Estimated by a model fitted to DFT

sapphire (alumina), (Be(Al)–S(O)) defect complex | ML-predicted HSE06 (remark: shallow levels aren't counted) | transition level ε(3+/+) measured from the VBM: 1.61 eV
4H-silicon carbide, (Be(C)–Pt(C)) defect complex | surrogate HSE06 (remark: shallow levels aren't counted) | transition level ε(−/2−) measured from the VBM: 2.41 eV
monoclinic HfO2 (P21/c), F on O's site next to interstitial C | ML-estimated HSE06 (remark: shallow levels aren't counted) | transition level ε(2−/3−) measured from the VBM: 5.32 eV